Estimates, from a fitted model

Table. ML-estimated refractive index.
Ba2TiGeO6 | 2.16
KCrH4As4O10 | 1.74
Si3Nb4O12 | 2.35
monoclinic Mo6TiRb8O24 (C2/c) | 1.77
LiSi3BO8 | 1.58
Zn2K2Se3O12 | 1.64
PbTl2Br6 | 2.29
hexagonal NiTlCl3 (P6_3/mmc) | 1.98
Bi5Ga3I12 | 3.01
Na3BaPCO7 | 1.57
BaH6Br2N2 | 1.72
K0.94Na0.06AlSiO4 | 1.53
monoclinic SrBr2O7H2 (C2/c) | 1.68
Ti2BaTeO8 | 2.09
Mg0.035Zr0.035Al0.7905In0.1395N | 2.20
PbBi2TbS4I3 | 3.18
K2BaCClO3 | 1.61
Ag3PS3 | 2.61
cubic Na6NbP2.9As0.1O (P2_13) | 2.50
Sm3Ho3TiAs2O16 | 1.99
MnSi2 | 4.28
Ca3P2 | 2.71
Cd2WO6H2 | 1.89
Zn(CoH3)2Cl2 | 1.95